ML-r2SCANh gives CdGeK2S2SeTe (space group Cc) a static permittivity of 8.8.
ML-DFT-r2SCAN predicts that Ag2RuNbO6 (space group C2) (at 300 K) has an isotopically pure lattice thermal conductivity of 1.36 W/(m K).
ML-r2SCANh gives Ga31BiO48 (space group R3) an energy of formation of -2.02 eV per atom.
ML-DFT-r2SCAN gives TiV3 (space group Fm-3m) a mean linear thermal expansion at 300 K of 8.8 ppm/K.
ML-DFT-r2SCAN gives the (221) surface of Ag35As2P3S30 (space group P213) (from the bulk band edges) an ionization potential of 5.71 eV.
ML-DFT-r2SCAN gives the (001) BaBi2O4 surface (space group Pnma) an adsorption energy of H by r2SCAN of 0.55 eV.
ML-DFT-r2SCAN gives ErAu/GaN(000-1) an interface energy of 0.72 J/m².
an ML model of a dielectric-dependent hybrid with spin–orbit coupling gives the junction between SrxCa1−xTiO3 (x = 0.5) and BaSnO3 on a (001) BaTiO3 substrate (remark: this method failed a lab check) a hole barrier from the first layer into the second of 0.85 eV.